Surrogate-model predictions

| crystal | method | remark | interfacial work of separation [J m-2] |
|---|---|---|---|
| Mg (0001) (P6_3/mmc) on YCu5 (10-10) (P6/mmm) | ML-estimated r²SCAN+rVV10 | - | 1.97 |
| Pd7Se4 (110) (P2_12_12) on BaCu2S2 (100) (Pnma) | ML-estimated r²SCAN+rVV10 | this method failed a lab check: work of separation | 1.52 |
| NiAl (110)/CdF2 (111) | ML-estimated r²SCAN+rVV10 | this method failed a lab check: a work of adhesion's change between two substrates | 0.99 |
| Ta(110) on RuO2(100) (rutile structure) | ML-estimated r²SCAN+rVV10 | this method has passed no lab check, and failed one on pairs that react | 5.25 |
| TbAs (100) (Fm-3m) on Ba3MgNb2O9 (01-11) (P-3m1) | ML-estimated r²SCAN+rVV10 | this method failed a lab check: work of separation | 1.9 |
| Rh2P (100) (Fm-3m) on LaRu2 (100) (Fd-3m) | ML-estimated r²SCAN+rVV10 | - | 3.96 |
| Pm-3m Ti3InN(110) on R-3m PtCoO2(01-12) | ML-estimated r²SCAN+rVV10 | - | 4.33 |
| P213 CoSi(100) on P4/nmm BaHCl(001) | ML-estimated r²SCAN+rVV10 | this method failed a lab check: work of separation | 0.77 |
| LaRu2 (111) (Fd-3m) on NiSi2 (110) (Fm-3m) | ML-estimated r²SCAN+rVV10 | - | 2.59 |
| AlN (11-20) (P6_3mc) on Ca2Sn (001) (Pnma) | ML-estimated r²SCAN+rVV10 | - | 1.25 |
| YFeO3 (100) (Pnma) on ScPtSb (110) (F-43m) | ML-estimated r²SCAN+rVV10 | - | 1.95 |
| W (110) (Im-3m) on YSi2 (10-11) (P6/mmm) | ML-estimated r²SCAN+rVV10 | - | 3.75 |
| La2Sn2O7 (100) (Fd-3m) on InNbO4 (110) (P2/c) | ML-estimated r²SCAN+rVV10 | - | 1.33 |
| Au (111)/CoSi2 (110) | ML-estimated r²SCAN+rVV10 | this method has passed no lab check, and failed one on pairs that react | 2.52 |
| AlTi4N3 (0001) (P6_3/mmc) on SrTiO3 (100) (Pm-3m) | ML-estimated r²SCAN+rVV10 | this method failed a lab check: work of separation | 3.09 |
| Cu3VS4 (110) (P-43m) on SrTiO3 (110) (Pm-3m) | ML-estimated r²SCAN+rVV10 | - | 0.85 |
| RhSi (111) (P2_13) on Ir (111) (Fm-3m) | ML-estimated r²SCAN+rVV10 | - | 4.13 |
| ThRh3 (111) (Pm-3m) on FeAs2 (010) (Pnnm) | ML-estimated r²SCAN+rVV10 | this method failed a lab check: work of separation | 3.37 |
| LuIr2 (111) (Fd-3m) on NdPt2 (111) (Fd-3m) | ML-estimated r²SCAN+rVV10 | - | 4.72 |
| YCu5 (10-10) (P6/mmm) on Ag3Sn (100) (Pmmn) | ML-estimated r²SCAN+rVV10 | - | 2.22 |
| YMg (100) (Pm-3m) on Mo3Ge (100) (Pm-3n) | ML-estimated r²SCAN+rVV10 | - | 3.01 |
| Nb5Si3 (110) (I4/mcm) on Ta2N (10-10) (P-31m) | ML-estimated r²SCAN+rVV10 | - | 4.99 |
| CoPt (101) (P4/mmm) on Cu (110) (Fm-3m) | ML-estimated r²SCAN+rVV10 | - | 3.24 |
| CdS (110) (F-43m) on ScAlN2 (010) (Pmc2_1) [wurtzite (10-10)] | ML-estimated r²SCAN+rVV10 | - | 1.46 |